Machine-learning estimates, not calculations

Formula & Symmetry & System & Functional & Migration barrier [eV] \\
\hline
Si & Fd-3m & W$_{i}$ migration, diamond-cubic, net charge 0 & ML-r2SCAN meta-GGA & 1.74 \\
La2O3 & P-3m1 & P migration by the interstitial mechanism, hexagonal, charge +1 & ML-estimated HSE06 hybrid DFT & 1.29 \\